These calculated values have been blurred a little, so none is exact.

[approximate PBE0] The trap level E_t − E_v (2+/+) for a Ga–vacancy defect pair (GaIn–VIn) in c-In₂O₃ (remark: Ga_In–v_In(+2) can rearrange into a lower defect; the host may rearrange around Ga_In–v_In(+2); the host may rearrange around Ga_In–v_In(+1)) is 0.68 eV.
Result for a C–O defect pair (CB–ON) in h-BN, approximate HSE06 level, trap level E_t − E_v (0/-): 5.33 eV.
When a W–O defect pair (W_Hf–Oᵢ) in m-HfO₂ (remark: W_Hf–O_i(-2) is lower with its parts further apart) is treated with approximate r2SCAN, the trap level E_t − E_v (-/2-) is 3.4 eV.
Going by approximate HSE06, the trap level E_t − E_v (-/2-) for a Be–vacancy defect pair (BeB–VB) in h-BN (P6₃/mmc) (remark: Be_B–v_B can rearrange into a lower defect) should be 3.25 eV.
The approximate PBE0 prediction for the trap level E_t − E_v (3+/2+) of a Si–Ta defect pair (SiHf–TaHf) in o-HfO₂ (Pca2₁) (remark: the host may rearrange around Si_Hf–Ta_Hf(+3)) is about 0.35 eV.
As for a Hf–Zr defect pair (HfAl–ZrAl) in wurtzite AlN, the trap level E_t − E_v (+/0) with approximate r2SCAN comes out at 3.71 eV.
For reference, the approximate PBE0 trap level E_t − E_v (6+/5+) for a La–N defect pair (LaZr–NO) in monoclinic ZrO₂ (P2₁/c) (remark: the host may rearrange around La_Zr–N_O(+6); La_Zr–N_O(+6) may not be converged; the host may rearrange around La_Zr–N_O(+5); La_Zr–N_O(+5) may not be converged) is about 1.11 eV.
